Estimated by a model fitted to DFT

1. GaPO4 (01−12) with a Re (0001) overlayer: ML-estimated r2SCAN+rVV10 (remark: this method failed a lab check: a work of adhesion's change between two substrates) reversible work per unit area to separate the interface into two free surfaces 1.54 J m-2
2. Sb(0001) on N-ended MoN(11−20) (δ-MoN structure): ML-estimated r2SCAN+rVV10 (remark: this method has passed no lab check, and failed one on pairs that react) reversible work per unit area to separate the interface into two free surfaces 0.4 J m-2
3. cubic TaC (100)/H-phase Ti2AlN (0001): ML-estimated r2SCAN+rVV10 work per unit area to separate the interface into two free surfaces 3.92 J m-2
4. La(111) on TaN(110) (rock salt structure): ML-estimated r2SCAN+rVV10 (remark: this method has passed no lab check, and failed one on pairs that react) reversible work per unit area to separate the interface into two free surfaces 3.49 J m-2
5. orthorhombic V6Si5 (011)/trigonal MgI2 (0001): ML-estimated r2SCAN+rVV10 (remark: this method failed a lab check: work of separation) work per unit area to separate the interface into two free surfaces 0.42 J m-2
6. monoclinic Ir4Si5 (10-1)/orthorhombic Zr2Se (010): ML-estimated r2SCAN+rVV10 work per unit area to separate the interface into two free surfaces 3.4 J m-2
7. cubic ZrN (100)/anti-Ruddlesden-Popper Na4OI2 (001): ML-estimated r2SCAN+rVV10 (remark: this method failed a lab check: work of separation) work per unit area to separate the interface into two free surfaces 0.47 J m-2
8. L12 Ni3Si (110)/rhombohedral Pt3Te4 (0001): ML-estimated r2SCAN+rVV10 work per unit area to separate the interface into two free surfaces 2.29 J m-2
9. I4/mcm Ni2B(211) on I41md NbP(001): ML-estimated r2SCAN+rVV10 work per unit area to separate the interface into two free surfaces 4.68 J m-2
10. cubic TiW (110) [bcc (110)]/B2 LiTl (100): ML-estimated r2SCAN+rVV10 work per unit area to separate the interface into two free surfaces 2.24 J m-2
11. LaInO3 (010) with an In (101) overlayer: ML-estimated r2SCAN+rVV10 (remark: this method failed a lab check: a work of adhesion's change between two substrates) reversible work per unit area to separate the interface into two free surfaces 1.96 J m-2
12. I222 Ag2BaSnSe4(010) on Immm Sr2PdO3(001): ML-estimated r2SCAN+rVV10 work per unit area to separate the interface into two free surfaces 0.35 J m-2
13. P-43m Cu3NbS4(110) on Pm-3m LaAlO3(110): ML-estimated r2SCAN+rVV10 work per unit area to separate the interface into two free surfaces 1.14 J m-2
14. TiSi2 (010) (Cmcm)/tetragonal Co2B (110): ML-estimated r2SCAN+rVV10 work per unit area to separate the interface into two free surfaces 4.99 J m-2
15. cubic MgAu (100)/D8m W5Si3 (110): ML-estimated r2SCAN+rVV10 work per unit area to separate the interface into two free surfaces 3.06 J m-2
16. cubic CdTe (110)/orthorhombic BaAu2P4 (001): ML-estimated r2SCAN+rVV10 work per unit area to separate the interface into two free surfaces 0.59 J m-2
17. Fm-3m YSe(100) on Pm-3m SrTl(111): ML-estimated r2SCAN+rVV10 work per unit area to separate the interface into two free surfaces 0.87 J m-2
18. cubic PdCu3 (111)/rosiaite-type PbSb2O6 (11-20): ML-estimated r2SCAN+rVV10 (remark: this method failed a lab check: work of separation) work per unit area to separate the interface into two free surfaces 1.58 J m-2
19. TiB (210) with a Ta (110) overlayer: ML-estimated r2SCAN+rVV10 (remark: this method has passed no lab check, and failed one on pairs that react) reversible work per unit area to separate the interface into two free surfaces 4.68 J m-2
20. stannite-type Cu2CdGeTe4 (001)/marcasite-type OsSb2 (010): ML-estimated r2SCAN+rVV10 work per unit area to separate the interface into two free surfaces 0.68 J m-2
21. Fm-3m BaSe(100) on I4/mmm SrO2(001): ML-estimated r2SCAN+rVV10 work per unit area to separate the interface into two free surfaces 0.46 J m-2
22. monoclinic TaAs2 (10-1)/monoclinic MgV2O6 (10-1): ML-estimated r2SCAN+rVV10 (remark: this method failed a lab check: work of separation) work per unit area to separate the interface into two free surfaces 0.76 J m-2
23. P6/mmm YCu5(10-10) on P63/mmc Ti(0001): ML-estimated r2SCAN+rVV10 work per unit area to separate the interface into two free surfaces 3.57 J m-2
24. hexagonal Sc5Si3 (0001)/trigonal CaZn2P2 (0001): ML-estimated r2SCAN+rVV10 (remark: this method failed a lab check: work of separation) work per unit area to separate the interface into two free surfaces 1.98 J m-2